{"compound": "SrH2 (001) covered by Cr5B3 (112)", "method": "ML-r2SCAN+rVV10 with HSE06 band edges", "remark": "this method failed a lab check", "n-type SBH [eV]": 0.90}
{"compound": "amorphous Te58Zr42 oxide", "method": "ML-r2SCAN+rVV10", "remark": "a learned potential made the glass", "ρ [g/cm3]": 5.28}
{"compound": "1:2 ordered perovskite Ba3MgNb2O9", "system": "niobium vacancy defect, at the allowed chemical potentials that minimize its formation energy", "method": "ML-r2SCAN with HSE06 band edges", "remark": "further charges may be stable", "formation energy ΔEf with the Fermi level at the center of the bandgap [eV]": 3.26}
{"compound": "Cs2ThMo3O12", "space_group": "R-3m", "method": "ML-DFT (r2SCAN)", "me* [mₑ]": 2.57}